Estimates from a network trained on simulations for known or invented materials (not first-principles results)

Ag₆Au₃MgSi in P4/mmm, no. 123 | ML-r2SCAN | figure of merit ρ0λ: 12.6 ×10⁻¹⁶ Ω m²
Sr2InS4 in P-1 | ML-r2SCAN | r2SCAN Eg w/o SOC: 2.18 eV